Approximate values from a learned model (not simulated directly):

Ba2CuTeO6 in I4/m, #87, (001) surface, from the bulk band edges
functional: ML-HSE06
E_vac − E_VBM: 4.4 eV